ML estimates for known or invented materials (not simulated directly):

When Gd and Sb on each other's sites in GdSbO4 in P2/c (charge: 0) is calculated with ML-r2SCAN, the antisite pair formation energy (nearby sites) is 3.0 eV.
We ran ML-r2SCAN on amorphous SiO2/HfO2 with an oxide layer of 75% Ca and 25% Li (remark: a learned potential made the glass; this method failed a lab check; the HfO2 is largely crystalline) and found that its threshold voltage shift is -0.87 V.
When neutral V(Ca) in rhombohedral Ca3Na2Tl in R-3m, no. 166 (Ca-rich) is calculated with ML-r2SCAN, the energy of formation is 0.8 eV.
When a-Ge0.13Sb0.53Se0.34 is calculated with ML-r²SCAN with HSE06's shift (remark: a learned potential made the glass; this method failed a lab check), the predicted Tauc band gap is 0.4 eV.
We ran ML-r²SCAN+rVV10 on amorphous Ge56Se44 (remark: a learned potential made the glass) and found that its Young's modulus of elasticity is 37 GPa.
When Se on U's site in Rb2PbUSe4 in P2/m is calculated with ML-HSE06 (remark: further charges may be stable), the ε(+/0) − E_v is 0.3 eV.
When monoclinic Fe2Ni6Rh2V in P2/c, no. 13 is calculated with ML-r2SCAN, the modulus of rigidity (G) is 92 GPa.
When orthorhombic Al2N2O3SiSr(001) in P212121, no. 19 (from the bulk band edges) is calculated with ML-r2SCAN, the ionization potential (IP) is 5.3 eV.
We ran ML-HSE06 on a-Si0.16As0.26S0.58 (remark: a learned potential made the glass) and found that its predicted band gap (tail states excluded) is 3.0 eV.
When orthorhombic Fe14GeTi in Cmmm, no. 65 is calculated with ML-r2SCAN (remark: without LO-TO splitting), the highest-frequency Γ mode without LO–TO splitting is 335 cm-1.
We ran ML-r2SCAN on crystalline W3YC4 on top of amorphous Al2O3, interfacial oxygen 2 nm⁻² (remark: a learned potential made the glass) and found that its unrelaxed work of separation is 2.6 J/m2.
We ran ML-r2SCAN on a-Sn0.51Si0.49O2 (remark: a learned potential made the glass) and found that its static relative permittivity is 8.
We ran ML-r2SCAN on Pt3Ti on top of amorphous HfSiO4 (remark: a learned potential made the glass; this method failed a lab check) and found that its effective metal work function is 4.9 eV.
When rhombohedral Ba3Li2Sn2 in R-3m, no. 166 is calculated with ML-r2SCAN, the bulk modulus is 23 GPa.
When the Ta3N5(110) (pseudobrookite type)/Cu(001) interface is calculated with ML-r²SCAN+rVV10 with HSE06 band edges, the Schottky barrier Φ_n is 0.4 eV.
When cubic MgPtScZn in F-43m, no. 216 is calculated with ML-r2SCAN, the E_form is -0.8 eV atom⁻¹.
When orthorhombic AlN3Sc2(010) in Imm2, no. 44 is calculated with ML-PBEsol, the ionization potential (IP) is 3.9 eV.
We ran ML-r2SCAN on a neutral O vacancy in Ti3C2O in C2/m (O-rich) and found that its energy of formation is 5.2 eV.
When C2/c YNbO4(010) on R-3m ScAlCO(11-20) is calculated with ML-r²SCAN+rVV10 (remark: this method failed a lab check), the work per unit area to separate the interface into two free surfaces is 1.4 J/m2.
When orthorhombic KO4YZr(100) in Pbcm, no. 57 (from the bulk band edges) is calculated with ML-r²SCAN+U, the ionization potential (IP) is 4.0 eV.
When amorphous silicon boron zirconium oxynitride (B/(Si+B+Zr) = 0.2, Zr/(Si+B+Zr) = 0.11, N/(N+O) = 0.17) is calculated with ML-r²SCAN+rVV10 (remark: a learned potential made the glass), the Young's modulus of elasticity is 78 GPa.
We ran ML-PBEsol on monoclinic La3Os2 in P2/m, no. 10 and found that its intrinsic resistivity at 300 K is 135 micro-ohm cm.
We ran ML-r2SCAN on trigonal CaF9Hg2Rb3 in P-3m1, no. 164 and found that its electron effective mass m* is 0.6 mₑ.
When La2Sn5 on SiGe(001) is calculated with ML-r2SCAN, the interfacial energy γ is 0.4 J/m2.
When rhombohedral P3Re4(10-10) in R-3, no. 148 is calculated with ML-r2SCAN, the specific surface energy is 1.6 J/m2.
When the cubic K2O(111)/rhombohedral KErS2(0001) heterojunction is calculated with ML-r²SCAN+rVV10 with HSE06 band edges (remark: 4f levels left out), the valence band offset ΔE_v (positive if lower in KErS2) is 0.8 eV.
When a-K0.16Si0.57Se0.27 is calculated with ML-r²SCAN+rVV10 (remark: a learned potential made the glass), the Young's modulus of elasticity is 41 GPa.
We ran ML-r2SCAN on hexagonal In2Nb6P3S6(21-30) in P-62m, no. 189 and found that its specific surface energy is 1.0 J/m2.
When a neutral Ir vacancy in LaIrZn in Pnma (Ir-rich) is calculated with ML-r2SCAN, the energy of formation is 1.4 eV.
When tetragonal In3P4Y in P-4m2, no. 115 is calculated with ML-r²SCAN+rVV10, the E_form is -0.6 eV atom⁻¹.
We ran ML-HSE06 on monoclinic As3Cd2Ge2P in C2, no. 5 and found that its optical permittivity ε_opt is 12.
When Cl on S's site in Li4P2S6 in P-3m1 is calculated with ML-r²SCAN with HSE06 band edges (remark: further charges may be stable), the ε(+/0) − E_v is 1.8 eV.